Estimates, from a fitted model

For each compound: ML-estimated band gap [eV]; ML-estimated total thermal conductivity [W m⁻¹ K⁻¹]; ML-estimated Debye temperature θ_D [K]
Dy$_{0.2}$VBi$_{0.8}$O$_{4}$ (I4$_{1}$/amd, no. 141) = 2.69, 1.95, 317
Ta4Mn2N11 = 1.16, 10.2, 452
Ba$_{2}$Si$_{2}$HgS$_{7}$ = 3.31, 0.72, 227
ZnBi2Se4 (P4/ncc) = 0.79, 0.72, 173
Sr2TaBi0.92Sb0.08O6 (P21/c) = 2.96, 1.31, 342
Sb0.25Al0.75TeRh = 1.00, 4.41, 288
ZnTl$_{2}$Ge$_{3}$S$_{8}$ = 2.64, 0.74, 212
Al2SI2O11 = 4.82, 1.64, 349
ScLaSe$_{3}$ = 1.33, 1.29, 257
Ge4SeS3 = 1.46, 1.46, 254
Ag$_{0.96}$Cu$_{0.04}$BiP$_{2}$Se$_{6}$ = 1.39, 1.15, 168
Sn6Te10Pb = 0.26, 0.58, 150
ordered SnTe$_{0.25}$S$_{0.75}$ = 0.80, 0.75, 202
Cd0.75In2.1Ag0.2Te3.98S0.02 = 0.89, 0.88, 160
Ho$_{0.3}$Er$_{0.7}$FeO$_{3}$ = 1.94, 3.56, 480
K2SrGeSe4 = 2.75, 1.00, 192
LuGa2IO4 = 3.46, 3.08, 314
Cs$_{2}$Sn$_{0.95}$Ge$_{0.05}$P$_{2}$Se$_{6}$ = 2.02, 0.488, 132
Rb$_{4}$GeSe$_{12}$F$_{4}$ (Pca2$_{1}$, no. 29) = 2.02, 0.52, 157
BiSCl0.98I0.02 = 1.88, 0.91, 164
Sn$_{0.93}$Al$_{0.07}$O$_{2}$ = 4.00, 43.1, 551
Li$_{0.95}$Zn$_{0.05}$Ge$_{1.95}$Al$_{0.05}$N$_{3}$ (Cmc2$_{1}$, no. 36) = 3.87, 16.6, 640
Al$_{2}$WPb$_{6}$O$_{12}$ = 3.05, 1.09, 229
Na0.9MgLi0.1As = 1.31, 2.79, 336
ordered AgIn$_{0.5}$Ga$_{0.5}$O$_{2}$ (I$\bar{4}$, no. 82) = 2.19, 4.26, 308
Sc0.1Dy1.9S3 = 2.50, 1.57, 294
Ga$_{1.1}$Eu$_{0.001}$N$_{0.899}$ = 2.86, 36.3, 589
Ba$_{6}$Ru$_{1.96}$Ta$_{0.04}$ON$_{6}$ = 0.45, 1.39, 227
Ag$_{2}$Cd$_{3}$Se$_{4}$O$_{12}$ = 3.94, 1.18, 241
Zn$_{4}$Rb$_{10}$Si$_{4}$S$_{17}$ = 3.88, 0.82, 198
K$_{1.6}$Cs$_{0.4}$EuSe$_{10}$ = 1.27, 0.63, 156
Ba2P2ZnO8 (P21/c) = 6.13, 1.65, 358